| crystal | space group | functional | result |
|---|---|---|---|
| CsSbSr | P4/nmm, No. 129 | ML-HSE06 | electronic dielectric constant 5.43 |
| C9H7AgBF4N7 | P21/m | ML-r2SCAN and r2SCAN+rVV10 | electronic dielectric constant 2.84 |
| AcBi₃O₆ | P1, No. 1 | ML-HSE06, on the structure from r2SCAN | electronic dielectric constant 4.71 |
| ordered MnFeSi₀.₅Ge₀.₅S₄ | P2₁/m, No. 11 | ML-r2SCAN and PBEsol+U | electronic dielectric constant 9.9 |
| Al₃C₃Fe | R3m, No. 160 | ML-HSE06 | electronic dielectric constant 9.7 |
| manganic carbonate (Mn₂(CO₃)₃) | P1, No. 1 | ML-HSE06 | electronic dielectric constant 3.16 |
| InO₆P | Pmm2, No. 25 | ML-PBE0 | electronic dielectric constant 2.52 |
| Ca₃O₆PdZn | R3m, No. 160 | ML-HSE06 | electronic dielectric constant 4.37 |
| C₅H₆S₄ | Pmmm, No. 47 | ML-r2SCAN | electronic dielectric constant 3.48 |
| antarcticite (CaCl₂·6H₂O) | - | ML-HSE06 | electronic dielectric constant 2.35 |
| Br₁₅Eu₂Se₁₈Tl₂V₃ | R3m, No. 160 | ML-HSE06 | electronic dielectric constant 5.36 |
| Fr2Er2W2SiO12 | P212121 | ML-PBE0 | electronic dielectric constant 3.14 |
| Mn3VCo4Pt8O24 | P-4m2 | ML-r2SCAN+U and HSE06 | electronic dielectric constant 7.16 |
| Cd₈Mg₈OS₇Te₈ | P1, No. 1 | ML-r2SCAN | optical dielectric constant calculated with r2SCAN 5.66 |
| AuCaIS | Pmc2₁, No. 26 | ML-HSEsol | electronic dielectric constant 4.59 |
| Ba₂C₃K₂O₉ | I2₁3, No. 199 | ML-r2SCAN | electronic dielectric constant 2.55 |
| ZnIn10O16 | R3m | ML-HSE06 | electronic dielectric constant 3.98 |
| Sn2Nb6OF16 | I4/m | ML-r2SCAN | optical dielectric constant calculated with r2SCAN 4.33 |
| Na3Mg3As5O17 | P1 | ML-r2SCAN+U | electronic dielectric constant 2.80 |
| O₂SnSr₃Te₂ | Aem2, No. 39 | ML-r2SCAN | optical dielectric constant calculated with r2SCAN 7.15 |
| Ag₃F₇Ti | R3m, No. 160 | ML-r2SCANh | electronic dielectric constant 3.03 |
| CaSO3 | P63 | ML-HSE06 | electronic dielectric constant 2.81 |
| Ag₂AlCo₈F₅₆Y₇ | P2₁/c, No. 14 | ML-r2SCAN+U and HSE06 | electronic dielectric constant 2.63 |
| Hf₂O₆Zr | P422, No. 89 | ML-r2SCAN | electronic dielectric constant 4.59 |
| Ba2NiW4O10Cl2 | P-1 | ML-HSE06 | electronic dielectric constant 4.84 |
| YAgP2Se6 | P-31c | ML-HSE06 | electronic dielectric constant 6.43 |
| ZrSi2SnP2O12 | P21/c | ML-HSE06+D3 | electronic dielectric constant 2.96 |
| CaPRbS₄ | P2₁/m, No. 11 | ML-r2SCAN | optical dielectric constant calculated with r2SCAN 3.85 |
| GaTe | C2/m | ML-r2SCAN | optical dielectric constant calculated with r2SCAN 8.4 |
| Al₂Ge₂Se₇ | C2, No. 5 | ML-r2SCAN | optical dielectric constant calculated with r2SCAN 6.43 |
| Mg14ZnVO16 | P4/mmm | ML-HSE06 | electronic dielectric constant 3.14 |
| AgPbS₇Y₃ | P6₃, No. 173 | ML-r2SCAN | electronic dielectric constant 8.00 |